Machine-learning estimates, not calculations

{"formula": "monoclinic HfO2", "case": "first-neighbour pair formed by a single Fe interstitial and an interstitial Be atom", "xc": "ML-estimated HSE06", "remark": "shallow levels aren't counted", "transition level above valence band (+3/+2) [eV]": 2.91}